Surrogate-model predictions

With surrogate HSE06, we obtain for Al replacing a Hf atom next to a Hf vacancy in HfO2 [Pca21] a binding energy (positive if they attract) (Al_Hf(0) + v_Hf(0) → Al_Hf–v_Hf(0)) of 1.16 eV.
With ML-predicted hybrid DFT (HSE06), we obtain for F on Si's site next to vanadium (V, which isn't a vacancy) on Si's site in 4H-SiC [P63mc] (remark: shallow levels aren't counted) a (+3/+2) defect level above the top of the valence band of 0.09 eV.